Machine-learning estimates for known or invented materials (not first-principles results):

Task: estimate the ML-r2SCAN+rVV10 result for In2 S1 Se3 Zn1 (P1).
Answer: constant-volume specific heat capacity at 298 K 0.291 kJ/(kg K)